Machine-learning estimates, not calculations

Crystal  Space group  Case  Functional  Association energy for neutral defects (positive = bound) [eV]
monoclinic HfO2  P21/c  carbon atom occupying a hafnium lattice site complexed with a sulfur atom occupying an oxygen lattice site  ML-HSE06  2.68